Estimated by a model fitted to DFT

1. wurtzite ZnO (space group P63mc), interstitial Co next to interstitial Mn: ML-predicted HSE06 complex binding energy for Co_i^{+1} + Mn_i^{+1} ⇌ (Co_i-Mn_i)^{+2} (positive means attraction) -0.08 eV
2. Si, complex formed by a substitutional gold impurity and a substitutional zinc impurity (Au_Si–Zn_Si): ML-estimated HSE06 complex binding energy for neutral defects (positive means attraction) 1.68 eV
3. copper(I) oxide (Cu2O) (space group Pn-3m), complex of a boron-on-copper substitution and an yttrium-on-copper substitution: ML-predicted HSE06 complex binding energy for EF = Ev + Eg/2 (positive means attraction) 0.28 eV
4. monoclinic HfO2 (space group P21/c), Ca on Hf's site next to Ca on Hf's site: ML-HSE06 complex binding energy for Ca_Hf^{0} + Ca_Hf^{0} ⇌ (Ca_Hf-Ca_Hf)^{0} (positive means attraction) 0.58 eV
5. zinc-blende CdTe (space group F-43m), Ga on Te's site next to Ge on Cd's site: ML-HSE06 complex binding energy for Ga_Te^{-1} + Ge_Cd^{0} ⇌ (Ga_Te-Ge_Cd)^{-1} (positive means attraction) 0.65 eV
6. monoclinic ZrO2, complex formed by a copper substitutional on zirconium and a sulfur substitutional on oxygen (Cu_Zr–S_O): surrogate HSE06 (remark: shallow levels aren't counted) transition level (+1/-1) above Ev 2.34 eV
7. InP (space group F-43m), Be migration by the interstitial mechanism, zinc-blende, charge 0: ML-predicted r2SCAN migration barrier 0.98 eV
8. GaP, complex formed by a beryllium substitutional on gallium and a vacant phosphorus site (Be_Ga–Va_P): surrogate HSE06 (remark: shallow levels aren't counted) acceptor level (0/-1) above Ev 1.66 eV
9. theta-Al2O3, complex formed by an antimony substitutional on aluminum and interstitial vanadium: surrogate HSE06 complex binding energy for neutral defects (positive means attraction) 1.08 eV
10. hexagonal La2O3 (space group P-3m1, no. 164), complex formed by a carbon substitutional on lanthanum and a selenium substitutional on oxygen (C_La–Se_O): ML-estimated HSE06 (remark: shallow levels aren't counted) transition level (+3/+1) above Ev 1.69 eV
11. α-quartz SiO2, complex formed by an iron substitutional on silicon and a nitrogen substitutional on oxygen (Fe_Si–N_O): ML-predicted HSE06 complex binding energy for Fe_Si^{0} + N_O^{0} ⇌ (Fe_Si-N_O)^{0} (positive means attraction) 1.44 eV
12. ZrSiO4 (space group I41/amd), Ga on Si's site next to N on O's site: ML-estimated HSE06 (remark: shallow levels aren't counted) transition level (+3/+1) above Ev 1.62 eV
13. rutile TiO2 (space group P42/mnm, no. 136), complex formed by a hafnium substitutional on titanium and interstitial nitrogen (Hf_Ti–N_i): estimated HSE06 (remark: shallow levels aren't counted) acceptor level (0/-1) above Ev 2.03 eV
14. Ge, tellurium–vacancy pair (Te_Ge–Va_Ge): ML-HSE06 complex binding energy for neutral defects (positive means attraction) 3.06 eV
15. monoclinic InGaZnO4 (space group P2/m, no. 10), complex formed by an arsenic substitutional on oxygen and a calcium substitutional on indium (As_O–Ca_In), ordered alloy structure: surrogate HSE06 (remark: shallow levels aren't counted) transition level (+5/+4) above Ev 0.25 eV
16. cubic CaF2 (space group Fm-3m, no. 225), complex formed by a sodium substitutional on calcium and a scandium substitutional on calcium (Na_Ca–Sc_Ca): ML-estimated HSE06 complex binding energy for Na_Ca^{-1} + Sc_Ca^{+1} ⇌ (Na_Ca-Sc_Ca)^{0} (positive means attraction) 0.56 eV
17. romarchite (SnO), complex formed by a germanium substitutional on tin and a tungsten substitutional on tin (Ge_Sn–W_Sn): estimated HSE06 complex binding energy for Ge_Sn^{0} + W_Sn^{0} ⇌ (Ge_Sn-W_Sn)^{0} (positive means attraction) -0.08 eV
18. bixbyite Sc2O3, complex formed by an aluminum substitutional on scandium and an antimony substitutional on scandium (Al_Sc–Sb_Sc): estimated HSE06 complex binding energy for Al_Sc^{0} + Sb_Sc^{-2} ⇌ (Al_Sc-Sb_Sc)^{-2} (positive means attraction) 0.36 eV
19. cubic Y2O3 (space group Ia-3, no. 206), complex formed by a silicon substitutional on yttrium and interstitial vanadium: ML-HSE06 (remark: shallow levels aren't counted) double acceptor level (-1/-2) above Ev 5.1 eV
20. GaN, complex formed by a sodium substitutional on gallium and interstitial chromium (Na_Ga–Cr_i): ML-estimated HSE06 (remark: shallow levels aren't counted) acceptor level (0/-1) above Ev 2.86 eV
21. zinc-blende Si0.5Ge0.5, complex formed by an oxygen substitutional on germanium and interstitial sodium (O_Ge–Na_i), ordered alloy structure: ML-HSE06 complex binding energy for O_Ge^{-2} + Na_i^{+1} ⇌ (O_Ge-Na_i)^{-1} (positive means attraction) 1.57 eV
22. C (space group Fd-3m), F migration by the vacancy mechanism, diamond-cubic, on C's site, paired with a vacancy of C, charge +1: surrogate r2SCAN migration barrier 5.85 eV
23. beta-Ga2O3, complex formed by a carbon substitutional on oxygen and a germanium substitutional on gallium (C_O–Ge_Ga): ML-predicted HSE06 (remark: shallow levels aren't counted) donor level (+1/0) above Ev 3.14 eV
24. 2H-WSe2, complex formed by an indium substitutional on tungsten and a phosphorus substitutional on tungsten (In_W–P_W): estimated HSE06 complex binding energy for neutral defects (positive means attraction) 0.7 eV
25. monoclinic ordered Hf0.5Zr0.5O2 (space group Pc, no. 7), complex formed by a gallium substitutional on hafnium and a sulfur substitutional on oxygen (Ga_Hf–S_O), ordered alloy structure: surrogate HSE06 complex binding energy for neutral defects (positive means attraction) 2.07 eV
26. MgO, complex formed by a lutetium substitutional on magnesium and interstitial nickel (Lu_Mg–Ni_i): surrogate HSE06 (remark: shallow levels aren't counted) donor level (+1/0) above Ev 6.19 eV
27. rutile GeO2 (space group P42/mnm, no. 136), complex formed by a carbon substitutional on oxygen and a gallium substitutional on germanium (C_O–Ga_Ge): surrogate HSE06 complex binding energy for n-type limit, EF = Ec (positive means attraction) -1.08 eV
28. GaAs, complex formed by an iron substitutional on gallium and a nitrogen substitutional on arsenic (Fe_Ga–N_As): surrogate HSE06 complex binding energy for Fe_Ga^{-1} + N_As^{0} ⇌ (Fe_Ga-N_As)^{-1} (positive means attraction) 0.36 eV
29. HfSiO4 (space group I41/amd), Al on Hf's site next to W on Si's site: estimated HSE06 complex binding energy for neutral defects (positive means attraction) 4.14 eV
30. zinc-blende BN, complex formed by a chlorine substitutional on nitrogen and a fluorine substitutional on nitrogen (Cl_N–F_N): ML-estimated HSE06 complex binding energy for Cl_N^{0} + F_N^{-1} ⇌ (Cl_N-F_N)^{-1} (positive means attraction) 2.65 eV
31. 4H-SiC (space group P63mc), Ga on Si's site next to interstitial Mn: ML-estimated HSE06 complex binding energy for Ga_Si^{-1} + Mn_i^{0} ⇌ (Ga_Si-Mn_i)^{-1} (positive means attraction) 0.22 eV
32. bixbyite In2O3 (space group Ia-3, no. 206), complex formed by an yttrium substitutional on indium and a vacant indium site (Y_In–Va_In): estimated HSE06 complex binding energy for Fermi level at the host's own trapped hole's level (positive means attraction) 0.37 eV